Properties predicted by machine learning (not first-principles results).

ML-r2SCAN run on Ca7Pt24GeO48 [Cmmm], point defect V_O[0], O-rich finished: formation energy = 2.26 eV
ML-r2SCAN run on TiCu2 [I4/mmm], neutral Cu vacancy, Cu-rich finished: formation energy = 1.27 eV
ML-r2SCAN run on Al4ZnTe2P2Se2 [P-1], point defect V_Se[0], Se-rich finished: formation energy = 3.11 eV
ML-r2SCAN run on RhRu2O6 [Pnnm], point defect V_O[0], O-rich finished: formation energy = 3.37 eV
ML-r2SCAN run on Na4Pd3Se2 [P-3m1], point defect V_Se[0], Se-rich finished: formation energy = 3.32 eV
ML-r2SCAN run on ScGeSe3 [P-31m], neutral Se vacancy, Se-rich finished: formation energy = 2.04 eV
ML-r²SCAN+rVV10 run on RbLa4InTe4 [C2/m], point defect V_Te[0], Te-rich finished: formation energy = 4.39 eV
ML-r2SCAN run on Hf2TiGeO8 [I-4], point defect V_O[0], O-rich finished: formation energy = 4.39 eV
ML-r2SCAN run on ScSiO2N [C2/m], point defect V_Sc[0], Sc-rich finished: formation energy = 12.07 eV
ML-r2SCAN run on NaSbO2(OH)2 [C2/c], point defect V_O[0], O-rich finished: formation energy = 2.61 eV
ML-r2SCAN run on Rb3AuPb4 [Pmmn], point defect V_Au[0], Au-rich finished: formation energy = 1.16 eV
ML-PBEsol run on HfPtZn [Pnma], point defect V_Zn[0], Zn-rich finished: formation energy = 1.51 eV